{"formula": "rhombohedral NaGaO₂", "sg": "R3̄m, rhombohedral", "case": "neutral vacancy on the Ga sublattice, Ga-rich", "xc": "ML-DFT-r2SCAN", "defect formation energy [eV]": 9.54}
{"formula": "cubic CaSe (221)", "sg": "Fm3̄m, cubic", "case": "from the bulk band edges", "xc": "ML-DFT-HSE06", "ionization potential (IP) [eV]": 5.17}
{"formula": "Ta-ended ε-TaN-type TaN(0001) covered by Rh(001)", "xc": "ML-r²SCAN+rVV10", "remark": "this method failed a lab check", "work of interfacial separation per unit area [J/m²]": 6.59}
{"formula": "Ta₅Sb₄/Si(001) stack, with W segregation", "xc": "ML-r²SCAN with HSE06 band edges", "remark": "this method failed a lab check", "electron barrier height [eV]": 0.50}
{"formula": "tetragonal HfTaCu (101)", "sg": "P4/nmm, tetragonal", "xc": "ML-RPBE", "DFT-RPBE adsorption energy E_ads of H [eV]": -0.83}
{"formula": "monoclinic Na₃AgU₂S₆", "sg": "C2/m, monoclinic", "case": "In dopant on a S site, in the growth that favours it most", "xc": "ML-r²SCAN with HSE06 band edges", "remark": "further charges may be stable", "formation energy with the Fermi level at midgap [eV]": 3.17}
{"formula": "fcc Pt", "case": "S at infinite dilution", "xc": "ML-DFT-r2SCAN", "ΔH_sol (elemental solute reference) [eV]": 1.76}
{"formula": "orthorhombic Sc₆Cu₃PdS₆ (112)", "sg": "Pnnm, orthorhombic", "xc": "ML-DFT-r2SCAN", "workfunction [eV]": 3.54}
{"formula": "tetragonal Pt₂ZnGa (221)", "sg": "P4/mmm, tetragonal", "xc": "ML-r²SCAN+rVV10", "workfunction [eV]": 4.78}
{"formula": "monoclinic Ag₈Mo₅S₅O₃₄", "sg": "Pm, monoclinic", "xc": "ML-DFT-r2SCAN", "bulk elastic modulus [GPa]": 45.3}
{"formula": "cubic GaVO₄", "sg": "Ia3̄, cubic", "xc": "ML-DFT-r2SCAN", "predicted bandgap [eV]": 3.89}
{"formula": "orthorhombic Cd₂MnS₃", "sg": "Imm2, orthorhombic", "xc": "ML-r²SCAN+rVV10", "predicted bandgap [eV]": 1.73}
{"formula": "rhombohedral ZnIn₄P₄S", "sg": "R3m, rhombohedral", "case": "Cr dopant on an In site", "xc": "an ML model of the study of a defect (r²SCAN+rVV10, against HSE06's band edges)", "remark": "further charges may be stable", "defect formation energy E_f (EF at midgap, most favorable chemical potentials) [eV]": 1.48}
{"formula": "PdIn2AlSn6", "sg": "C2/c", "xc": "ML-DFT-r2SCAN", "shear elastic modulus [GPa]": 13.3}
{"formula": "Os₃Hf/HfO₂ gate stack, with 7 O/nm² at the interface", "xc": "ML-DFT-r2SCAN", "remark": "a learned potential made the glass; this method failed a lab check", "EWF [eV]": 4.50}
{"formula": "tetragonal YPu₄O₁₀", "sg": "I4/m, tetragonal", "xc": "ML-DFT-r2SCAN", "shear elastic modulus [GPa]": 80}
{"formula": "orthorhombic WMnCoIr", "sg": "Pmmm, orthorhombic", "xc": "ML-DFT-r2SCAN", "direction-averaged coefficient of linear thermal expansion (CLTE) at 300 K [ppm/°C]": 8.4}
{"formula": "tetragonal Ba₂YTaO₆", "sg": "I4/m, tetragonal", "xc": "ML-DD-r²SCANH with spin-orbit coupling", "predicted bandgap [eV]": 6.06}
{"formula": "PtCoO₂(112̄0) covered by Sb(0001)", "xc": "ML-r²SCAN+rVV10", "remark": "this method failed a lab check", "work of interfacial separation per unit area [J/m²]": 1.12}
{"formula": "ScB₁₂/3C-SiC(001) stack", "xc": "ML-r²SCAN with HSE06 band edges", "remark": "this method failed a lab check", "electron barrier height [eV]": 0.43}
{"formula": "ThCu₂P₂(0001) grown on PbBr₂(001)", "xc": "ML-r²SCAN+rVV10 with HSE06 band edges", "valence band offset ΔEv (positive if lower in PbBr₂) [eV]": 2.41}
{"formula": "triclinic Al₃Ge₂BiS₁₀ (11̄0)", "sg": "P1̄, triclinic", "case": "from the bulk band edges", "xc": "ML-r²SCAN+rVV10", "ionization potential (IP) [eV]": 6.65}
{"formula": "Os(0001)/1L ZrNCl", "xc": "ML-r²SCAN+rVV10 with HSE06 band edges", "remark": "this method failed a lab check", "electron barrier height [eV]": 0.36}
{"formula": "orthorhombic SrZn₃In", "sg": "Cmme, orthorhombic", "xc": "ML-DFT-r2SCAN", "shear elastic modulus [GPa]": 25.9}
{"formula": "Mo2B on BeTe(001)", "xc": "ML-r²SCAN with HSE06 band edges", "remark": "this method failed a lab check", "electron barrier height [eV]": 2.10}
{"formula": "hexagonal Hf₂Zr₃Nb", "sg": "P6̄m2, hexagonal", "xc": "ML-DFT-r2SCAN", "predicted bandgap [eV]": 0.00}
{"formula": "monoclinic Cr₂TaBi₄ (201̄)", "sg": "C2/m, monoclinic", "xc": "ML-DFT-r2SCAN", "HCOO adsorption energy (r2SCAN) [eV]": -1.74}
{"formula": "ZrTiS4", "sg": "P-3m1", "xc": "ML-r²SCAN+rVV10", "mh [m₀]": 0.57}
{"formula": "trigonal Sc₃Al₃Cr₂C₈ (0001)", "sg": "P3m1, trigonal", "xc": "ML-DFT-r2SCAN", "surface formation energy [J/m²]": 1.62}
{"formula": "orthorhombic RbBe₄(PO₄)₃", "sg": "Pnnm, orthorhombic", "xc": "ML-r²SCAN+U", "E_f [eV atom⁻¹]": -2.77}
{"formula": "orthorhombic TeO₃ (111)", "sg": "Fddd, orthorhombic", "xc": "ML-r²SCAN+rVV10", "surface formation energy [J/m²]": 0.68}
{"formula": "ScRh/H-terminated diamond(001) stack", "xc": "ML-r²SCAN with HSE06 band edges", "remark": "this method failed a lab check", "electron barrier height [eV]": 4.28}